Estimated by a model fitted to DFT

ML-predicted r2SCAN+rVV10 predicts that rhombohedral RbErO2(0001)/hexagonal AlN(10-10) has a work per unit area to separate the interface into two free surfaces of 0.42 J/m2.
ML-predicted r2SCAN+rVV10 predicts that hexagonal AlN(0001)A/orthorhombic TcP3(100) has a work per unit area to separate the interface into two free surfaces of 3.57 J/m2.
ML-predicted r2SCAN+rVV10 gives Fm-3m Ag(110) on Pm-3m NdZn(110) a work per unit area to separate the interface into two free surfaces of 2.15 J/m2.
ML-predicted r2SCAN+rVV10 predicts that tetragonal Y2Ge2O7(001)/orthorhombic RuSb2(101) has a work per unit area to separate the interface into two free surfaces of 0.89 J/m2.
ML-predicted r2SCAN+rVV10 predicts that cubic V3Ge(100)/CsCl-type SmRh(100) has a work per unit area to separate the interface into two free surfaces of 4.62 J/m2.
ML-predicted r2SCAN+rVV10 gives Rh(111) on KCl(001) (rock salt structure) (remark: this method failed a lab check: a work of adhesion's change between two substrates) a reversible work per unit area to separate the interface into two free surfaces of 0.54 J/m2.
ML-predicted r2SCAN+rVV10 predicts that Ca(001) on TiAl-ended Ti3AlC(111) (antiperovskite structure) (remark: this method has passed no lab check, and failed one on pairs that react) has a reversible work per unit area to separate the interface into two free surfaces of 1.81 J/m2.
ML-predicted r2SCAN+rVV10 gives cubic SrHg(110)/tetragonal SrTiN2(001) (remark: this method failed a lab check: work of separation) a work per unit area to separate the interface into two free surfaces of 0.72 J/m2.
ML-predicted r2SCAN+rVV10 gives β-W(111)/hexagonal YGa2(0001) a work per unit area to separate the interface into two free surfaces of 4.32 J/m2.
ML-predicted r2SCAN+rVV10 gives Hf(0001) in contact with zircon-type ScPO4(100) (remark: this method failed a lab check: a work of adhesion's change between two substrates) a reversible work per unit area to separate the interface into two free surfaces of 1.32 J/m2.
ML-predicted r2SCAN+rVV10 gives I4/mmm In(101) on P63/mmc Ti(10-11) a work per unit area to separate the interface into two free surfaces of 2.88 J/m2.
ML-predicted r2SCAN+rVV10 predicts that hexagonal LiPd(0001)/TiO2(110) [P42/mnm] (remark: this method failed a lab check: work of separation) has a work per unit area to separate the interface into two free surfaces of 2.62 J/m2.
ML-predicted r2SCAN+rVV10 gives cubic YH2(110)/fcc Pt(111) a work per unit area to separate the interface into two free surfaces of 3.26 J/m2.
ML-predicted r2SCAN+rVV10 gives Pa-3 PdAs2(111) on R-3c Ga2O3(0001) (remark: this method failed a lab check: work of separation) a work per unit area to separate the interface into two free surfaces of 1.18 J/m2.
ML-predicted r2SCAN+rVV10 predicts that orthorhombic TiSi(210)/rock-salt GdSb(100) has a work per unit area to separate the interface into two free surfaces of 1.63 J/m2.
ML-predicted r2SCAN+rVV10 gives Cmcm BaCu4S3(010) on I4/mmm KrF2(101) a work per unit area to separate the interface into two free surfaces of 2.45 J/m2.
ML-predicted r2SCAN+rVV10 gives Sc(0001) in contact with rhombohedral perovskite-type LaAlO3(10−14) (remark: this method failed a lab check: a work of adhesion's change between two substrates) a reversible work per unit area to separate the interface into two free surfaces of 2.56 J/m2.
ML-predicted r2SCAN+rVV10 gives hexagonal NbB2(10-11)/tetragonal V3B2(100) a work per unit area to separate the interface into two free surfaces of 4.39 J/m2.
ML-predicted r2SCAN+rVV10 predicts that cubic Nb3Sn(100)/bcc Ra(110) has a work per unit area to separate the interface into two free surfaces of 1.55 J/m2.
ML-predicted r2SCAN+rVV10 gives orthorhombic CaAg(001)/hexagonal LaCu2(10-11) a work per unit area to separate the interface into two free surfaces of 1.61 J/m2.
ML-predicted r2SCAN+rVV10 predicts that orthorhombic Cu3Sn(001)/zinc-blende BeTe(100) (remark: this method failed a lab check: work of separation) has a work per unit area to separate the interface into two free surfaces of 0.93 J/m2.
ML-predicted r2SCAN+rVV10 predicts that cubic GaAs(100)/cubic Cu3TaSe4(100) has a work per unit area to separate the interface into two free surfaces of 0.88 J/m2.
ML-predicted r2SCAN+rVV10 gives tetragonal NbP(103)/orthorhombic TiGe2(111) a work per unit area to separate the interface into two free surfaces of 1.82 J/m2.
ML-predicted r2SCAN+rVV10 gives CoAl(110) in contact with zircon-type ScPO4(100) (remark: this method failed a lab check: a work of adhesion's change between two substrates) a reversible work per unit area to separate the interface into two free surfaces of 0.62 J/m2.